Values estimated by a neural network for materials that may not exist

crystal  theory  remark  result
GaP(110) [F-43m] on a BaSnO3(110) [Pm-3m] substrate  ML-r2SCAN+rVV10 with HSE06 band edges  -  valence band step from BaSnO3 to GaP 2.73 eV
F-43m BeTe(110) on P-3m1 La2O2S(0001)  ML-r2SCAN+rVV10 with HSE06 band edges  -  valence band step from La2O2S to BeTe 1.80 eV
Si3N4(10-10) [P31c] on a GeO2(110) [P42/mnm] substrate  ML-r2SCAN+rVV10 with HSE06 band edges  -  valence band step from GeO2 to Si3N4 1.75 eV
Si2N2O(100) [Cmc21] on a CsHgF3(110) [Pm-3m] substrate  ML-r2SCAN+rVV10 with HSE06 band edges  -  valence band step from CsHgF3 to Si2N2O -0.09 eV
C2/c Nb2O5(100) on P21/m HfS3(001)  ML-r2SCAN+rVV10 with HSE06 band edges  -  valence band step from HfS3 to Nb2O5 -1.87 eV
MgSe(100) [Fm-3m] on a 4H SiC(11-20) substrate  ML-r2SCAN+rVV10 with HSE06 band edges  -  valence band step from SiC to MgSe -0.57 eV
Fm-3m SrF2(110) on I41/a BaWO4(001)  ML-r2SCAN+rVV10 with HSE06 band edges  -  valence band step from BaWO4 to SrF2 -1.66 eV
Pr2O3(110) [Ia-3] on a GaGeTe(0001) [R-3m] substrate  ML-r2SCAN+rVV10 with HSE06 band edges  4f levels left out  valence band step from GaGeTe to Pr2O3 -1.04 eV